Estimates for ideal, clean interfaces

| Crystal | Functional | Remark | Work of separation [J/m²] |
|---|---|---|---|
| ytterbium disilicide (11-20)/LaPb3(100) junction | estimated r2SCAN+rVV10 | - | 1.35 |
| dicalcium germanide (011)/copper aluminum ditelluride (110) junction | estimated r2SCAN+rVV10 | - | 1.16 |
| Fd-3m TiW(111) [bcc (111)] on Pm-3m CoGa(111) | estimated r2SCAN+rVV10 | - | 5.04 |
| In6WO12(12-3-1)/zinc fluoride (110) junction | estimated r2SCAN+rVV10 | - | 1.12 |
| ErMg(111)/zirconium triselenide (001) junction | estimated r2SCAN+rVV10 | this method failed a lab check: work of separation | 2.62 |
| Im-3m W(100) on P63mc AlN(0001)A | estimated r2SCAN+rVV10 | this method failed a lab check: work of separation | 4.04 |
| actinium dihydride (111)/copper(110) junction | estimated r2SCAN+rVV10 | - | 2.17 |
| lead(111) bonded to tantalum carbide (001) (rock salt structure) | estimated r2SCAN+rVV10 | this method has passed no lab check, and failed one on pairs that react | 1.01 |
| Ta2GaC(0001)/Ir4Si5(100) junction | estimated r2SCAN+rVV10 | - | 4.09 |
| MgCu2(111)/gold(110) junction | estimated r2SCAN+rVV10 | - | 3.2 |
| hafnium(0001)/tantalum ditelluride (20-1) junction | estimated r2SCAN+rVV10 | - | 1.9 |
| palladium diarsenide (110)/potassium bismuth sulfide (10-14) junction | estimated r2SCAN+rVV10 | this method failed a lab check: work of separation | 0.64 |
| Fd-3m LuIr2(110) on Immm Ti3B4(001) | estimated r2SCAN+rVV10 | - | 4.61 |
| Ti5Si4(001)/thallium indium disulfide (0001) junction | estimated r2SCAN+rVV10 | this method failed a lab check: work of separation | 1.06 |
| titanium trialuminide (101)/YZn(100) junction | estimated r2SCAN+rVV10 | - | 3.19 |
| Pm-3m SrTl(110) on Cm AlGa3N4(010) [wurtzite (11-20)] | estimated r2SCAN+rVV10 | this method failed a lab check: work of separation | 1.29 |